A fitted model's guesses for known or invented materials.

LiZnBO3 (Cc) by ML-r²SCAN+U → vibrational free energy F_vib at T = 600 K 4 meV per atom
Ni2Po3Si3 (Cmcm) by ML-r2SCAN → resistivity–mean free path product (ρλ) 26.8 ×10⁻¹⁶ Ω m²
AlCuSe2 (I-42d), La_Cu by ML-DD-RSH-CAM (remark: further charges may be stable) → E_CBM - E(+/0) 0.77 eV
Mg2N2Ti3 (P-3m1) by ML-r2SCAN → r.m.s. Fermi speed 3.39 ×10⁵ m/s
Ba2S4Si (Pnma) by ML-r²SCAN+rVV10 and r²SCAN → infrared intensity IIR of the strongest IR-active phonon 561 km/mol
P4/mmm TaRu(110) on I-42d CuAlTe2(110) by ML-r²SCAN+rVV10 with HSE06 band edges (remark: this method failed a lab check) → ΦBp 0.94 eV
CO15Sc6Zr2 (P2_1) by ML-r2SCAN → infrared intensity IIR of the strongest IR-active phonon 2861 km/mol
O6TiUZn (P-31c) by ML-r²SCAN shifted to the HSE06 gap → Vd 20.9
melt-quenched amorphous Sn45As18Te30Se7 by ML-r²SCAN+rVV10 (remark: a learned potential made the glass) → bond length (mean) 2.800 Å
P16Rh3Y4 (P4/mmm) by ML-r2SCAN → absorptive part ε2 of the complex permittivity for 633 nm light 14.3
C16H15FP2O4 (P-1) by ML-r²SCAN+SOC → spin-splitting coefficient αVB 0.0000 eV Å
F6IrMg (R-3), for T = 300 K by ML-r2SCAN → anharmonic phonon line width in % of frequency (heat-capacity-weighted average) 2.90
AgF4Y (I4_1/amd) by ML-r2SCAN → electron effective mass in the ab plane 0.57 m_0
Ba8Ga9In4Ni3 (Pbcm) by ML-r2SCAN → dip position in the reflection spectrum 494 nm
BaLa2PdSr (P4/mmm) by ML-r2SCAN → best-axis ρλ 21.8 ×10⁻¹⁶ Ω m²
Br6InLiSr (P-31c) by ML-r²SCAN+rVV10 shifted to the HSE06 gap → refractive-index anisotropy at 589 nm 0.0109
Au2MoPd2Te5 (P4/mmm) by ML-r²SCAN+rVV10 → reflectivity at 550 nm 51.5 %
Cl5MnRb3 (I4/mcm) by ML-r²SCAN+U+rVV10 shifted to the HSE06 gap → RI at 589 nm (polarization ⊥ c) 1.64
Nd2Te3 (Fddd) by ML-r²SCAN+rVV10 → calculated density 5.88 g cm⁻³
AlCr2Li9Rh3W3 (Pbcm) by ML-r2SCAN → modulus of elasticity 122 GPa
La2MgPd4Pt3 (P-4m2) by ML-r2SCAN → best-axis ρλ 19.9 ×10⁻¹⁶ Ω m²
Ti3Ni2As3 (P-62m) by ML-r2SCAN → minimum reflectance of the dip 44.8 %
Y6Mg7Zn3CoPt5 (Cmmm) by ML-r2SCAN → minimum reflectance of the dip 48.4 %
B6O18ScSr6Tb (C222_1) by ML-r2SCAN → vibrational free energy F_vib at T = 1000 K -186 meV per atom